Surrogate-model predictions

fcc Cu(100)/α-BiTaO4(110) interface
functional: surrogate r2SCAN+rVV10
remark: this method failed a lab check: work of separation
work of separation: 1.41 J/m²

orthorhombic YSi(001)/monoclinic Pb2O3(100) interface
functional: surrogate r2SCAN+rVV10
remark: this method failed a lab check: work of separation
work of separation: 1.88 J/m²